formula, theory, remark, mass density (ρ) [g/cm³]
a-Y2O3-MgO (molar ratio 46:54), ML-r2SCAN+rVV10, a learned potential made the glass, 4.52
a-Ta2O5-ZrO2-SiO2 (molar ratio 22:42.7:35.4), ML-r2SCAN+rVV10, a learned potential made the glass, 5.38
a-La2O3-HfO2-SrO-TiO2 (molar ratio 29.9:46.8:15.6:7.8), ML-r2SCAN+rVV10, a learned potential made the glass, 6.94
amorphous Hf85Ti8Zr7 oxide, ML-r2SCAN+rVV10, a learned potential made the glass, 8.84
a-TeO2-SiO2 (molar ratio 80:20), ML-r2SCAN+rVV10, a learned potential made the glass, 5.06
Ni47Hf30B23 metallic glass, ML-DFT-r2SCAN, a learned potential made the glass, 11.12
a-Ta2O5-P2O5-SiO2 (molar ratio 60.2:16.8:23), ML-r2SCAN+rVV10, a learned potential made the glass, 5.80
a-Al0.77B0.23O1.04N0.31, ML-r2SCAN+rVV10, a learned potential made the glass, 2.90